# Learned estimates of DFT results for possibly hypothetical materials

The (120) surface of V4MoAs4 in I4/m was studied in ML-PBEsol, where its workfunction equals 4.46 eV.

The (10-12) facet of hexagonal Hf1 P2 Ru1 in No. 194 was studied in ML-r2SCAN, where its workfunction equals 4.39 eV.

Within ML-r2SCAN, the (02-21) facet of rhombohedral Mg2 Mo9 Zn1 in No. 166 is found to have a workfunction of 4.01 eV.

The (131) facet of orthorhombic Al1 Co3 Cu3 Pt1 Zr4 in No. 65 was studied in ML-r2SCAN, where its workfunction equals 4.10 eV.